Machine-learning estimates, not calculations

surrogate r2SCAN+rVV10 predicts that Cmcm CaAg(111) on P63/mmc TaS2(0001) has a W_sep of 2.1 J m-2.

surrogate r2SCAN+rVV10 predicts that the orthorhombic BaPd(010)/hexagonal SrAgP(0001) interface (remark: this method failed a lab check: work of separation) has a W_sep of 1 J m-2.

surrogate r2SCAN+rVV10 predicts that the tetragonal Hf3Si2(100)/orthorhombic dimolybdenum carbide (111) interface has a W_sep of 5.8 J m-2.

surrogate r2SCAN+rVV10 gives the cubic potassium bromide (110)/cubic K2Pt(110) interface a W_sep of 0.4 J m-2.